Estimated by a model fitted to DFT

I41/amd Zr9S2(001) on P42/mnm MoO2(001) / ML-estimated r2SCAN+rVV10 / work of separation W_sep 4 J m-2
Au (111) [Fm-3m]/TaB (010) [Cmcm] / ML-estimated r2SCAN+rVV10 / work of separation W_sep 3.8 J m-2
Fm-3m Ir(110) on P42/mnm Bi2MgO6(100) / ML-estimated r2SCAN+rVV10 (remark: this method failed a lab check: work of separation) / work of separation W_sep 3.7 J m-2
MnIr (101) [P4/mmm]/BeO2H2 (011) [P2_12_12_1] / ML-estimated r2SCAN+rVV10 (remark: this method failed a lab check: work of separation) / work of separation W_sep 0.8 J m-2
film of Y (0001) on HfO2 (001) (baddeleyite type) / ML-estimated r2SCAN+rVV10 (remark: this method failed a lab check: a work of adhesion's change between two substrates) / work of separation W_sep 2.3 J m-2
Ir (111) [Fm-3m]/CdTe (110) [F-43m] / ML-estimated r2SCAN+rVV10 (remark: this method failed a lab check: work of separation) / work of separation W_sep 1.5 J m-2
Nb5Se4 (100) [I4/m]/AlF3 (10-14) [R-3c] / ML-estimated r2SCAN+rVV10 (remark: this method failed a lab check: work of separation) / work of separation W_sep 0.9 J m-2
PtSn2 (111) [Fm-3m]/Te2O5 (100) [P2_1] / ML-estimated r2SCAN+rVV10 (remark: this method failed a lab check: work of separation) / work of separation W_sep 1.7 J m-2
TiRu (110) [Pm-3m]/BaMg2Sb2 (10-11) [P-3m1] / ML-estimated r2SCAN+rVV10 (remark: this method failed a lab check: work of separation) / work of separation W_sep 1.6 J m-2
F-43m GaSb(110) on I-42d CdSnP2(101) / ML-estimated r2SCAN+rVV10 / work of separation W_sep 0.8 J m-2
TiS3 (10-1) [P2_1/m]/Na3Sb (10-10) [P6_3/mmc] / ML-estimated r2SCAN+rVV10 / work of separation W_sep 0.5 J m-2
PtCoO2 (0001) [R-3m]/Mo2N (101) [I4_1/amd] / ML-estimated r2SCAN+rVV10 / work of separation W_sep 6.4 J m-2
Er (0001) [P6_3/mmc]/Sr (10-10) [P6_3/mmc] / ML-estimated r2SCAN+rVV10 / work of separation W_sep 1.4 J m-2
V5Si3 (101) [I4/mcm]/IrO2 (101) [P4_2/mnm] / ML-estimated r2SCAN+rVV10 / work of separation W_sep 5 J m-2
Y2BiO2 (103) [I4/mmm]/KF (100) [Fm-3m] / ML-estimated r2SCAN+rVV10 (remark: this method failed a lab check: work of separation) / work of separation W_sep 0.6 J m-2
TiTc (100) [Pm-3m]/CuAlTe2 (103) [I-42d] / ML-estimated r2SCAN+rVV10 (remark: this method failed a lab check: work of separation) / work of separation W_sep 2.9 J m-2